Machine-learning estimates, not calculations

Y3Ge4(001)/monoclinic MoO2(100) interface by ML-predicted r2SCAN+rVV10 => work of separation 2 J/m²
HfMo2(100)/YRh2(100) interface by ML-predicted r2SCAN+rVV10 => work of separation 5.75 J/m²
Fd-3m TiW(110) [bcc (110)] on Pm-3m TbZn(111) by ML-predicted r2SCAN+rVV10 => work of separation 3.12 J/m²
K(100)/Ta2GaC(0001) interface by ML-predicted r2SCAN+rVV10 => work of separation 0.96 J/m²
bcc W(110)/CaAl4O7(100) interface by ML-predicted r2SCAN+rVV10 (remark: this method failed a lab check: work of separation) => work of separation 1.33 J/m²
P6/mmm ScB2(10-11) on P-31c Ti3O(0001) by ML-predicted r2SCAN+rVV10 => work of separation 3.7 J/m²
Rb2Se(110)/InGaP2(100) [zincblende (110)] interface by ML-predicted r2SCAN+rVV10 => work of separation 0.7 J/m²
MnIr(110)/KBr(110) interface by ML-predicted r2SCAN+rVV10 (remark: this method failed a lab check: work of separation) => work of separation 0.59 J/m²